Neural-network predictions for known or invented materials (not calculations).

With ML-r2SCAN+rVV10, we obtain for tin-arsenic-tellurium glass (5 at.% Sn, 40 at.% As and 55 at.% Te) (remark: a learned potential made the glass) an energy of formation ΔEf of 0.10 eV per atom. Calculations on Bi29.5Y6.6Ba4.9O59 glass with ML-r2SCAN+rVV10 (remark: a learned potential made the glass) yield an energy of formation ΔEf of -1.85 eV per atom. Calculations on B22.7Ti18.6O34.1N24.7 glass with ML-r2SCAN+rVV10 (remark: a learned potential made the glass) yield an energy of formation ΔEf of -2.07 eV per atom. With ML-r2SCAN+rVV10, we obtain for Hf26.2La5.7Mg3.5O64.5 glass (remark: a learned potential made the glass) an energy of formation ΔEf of -3.70 eV per atom. With ML-r²SCAN, we obtain for zirconium-silicon-boron glass (10 at.% Zr, 42 at.% Si and 48 at.% B) (remark: a learned potential made the glass) an energy of formation ΔEf of 0.09 eV per atom. With ML-r²SCAN, we obtain for non-crystalline iron-cobalt-germanium-boron (51 at.% Fe, 21 at.% Co, 9 at.% Ge and 19 at.% B) (remark: a learned potential made the glass) an energy of formation ΔEf of 0.01 eV per atom. Calculations on amorphous In48C23W19Sn10 oxide with ML-r2SCAN+rVV10 (remark: a learned potential made the glass) yield an energy of formation ΔEf of -1.99 eV per atom. With ML-r²SCAN, we obtain for non-crystalline zirconium-titanium-silicon (57 at.% Zr, 15 at.% Ti and 28 at.% Si) (remark: a learned potential made the glass) an energy of formation ΔEf of -0.44 eV per atom. With ML-r2SCAN+rVV10, we obtain for Zn32.1Zr8.9In3.6O55.4 glass (remark: a learned potential made the glass) an energy of formation ΔEf of -2.10 eV per atom. Calculations on amorphous Ca56Sr44 oxide with ML-r2SCAN+rVV10 (remark: a learned potential made the glass) yield an energy of formation ΔEf of -2.87 eV per atom. With ML-r2SCAN+rVV10, we obtain for amorphous Si52B48 oxynitride with 31% N (remark: a learned potential made the glass) an energy of formation ΔEf of -2.13 eV per atom. Calculations on Mg17.8Zr13.6Pb9.3Ge1.7O57.6 glass with ML-r2SCAN+rVV10 (remark: a learned potential made the glass) yield an energy of formation ΔEf of -2.85 eV per atom.